Estimates, from a fitted model

For each compound: ML-estimated band gap [eV]; ML-estimated highest Raman-active frequency [cm⁻¹]; ML-estimated Debye temperature [K]
MgNdAlTe₄: 1.4 310 200
Ge₀.₆Si₀.₄O₂: 6.3 1066 440
Al₀.₇Ga₀.₃AgTe₂: 1.8 318 180
Lu₀.₀₆Sb₀.₉₄TeI: 1.1 183 140
RbEu₃GeO₇ (Pna2₁): 3.2 741 330
HfS₁.₉Te₀.₁: 1.5 335 230
Nb₂W₂O₇: 0.9 760 470
Li0.37Na0.63AsS2: 2.2 420 240
Se₀.₂S₀.₈F₆: 7.2 1167 160
CBr2.4I1.6: 2.8 934 120
Cu0.5985Ag0.0665Ga0.635Ge0.36S2 (I-42d): 2.3 412 320
GdV₂BiS₈ (I4₁/amd): 1.0 463 240
Au₀.₀₄Cu₀.₉₆I: 2.9 151 160
P₀.₉₅N₀.₀₅OsS: 1.4 592 490
BaCaCO₃F₂ (P6₃/m): 6.6 1476 360
Tl₁.₂Cu₃.₈Ba₂Ca₃O₁₁: 1.3 612 380
Sr₂.₄Ca₀.₆MgGeN₄: 2.6 727 410
TeH3IO4: 3.1 2588 210
Ag2CaGeO4: 2.3 746 230
Cr₀.₂Mn₀.₈S: 1.9 337 300
K₄Hg₀.₂₅Zn₀.₇₅As₂: 1.3 312 180
Ta2SiTe4: 0.23 404 190
Ta₆VSb₃O₂₅: 3.5 1013 420
Ba₃Ge₂O₅F₄: 5.5 796 300
Rb₀.₉₈Cs₀.₀₂GaS₂: 3.7 403 220
thallic bromide: 2.2 220 100
Cs₀.₆Rb₀.₄I: 5.7 78.2 110
SrCl₁.₉Br₀.₁ (Fm-3m): 7.3 201 240
KSn₂Br₅: 3.1 174 140
KSrP: 1.3 205 250
AsCuO: 1.4 616 270
Sn₂GeSe₄: 1.2 265 180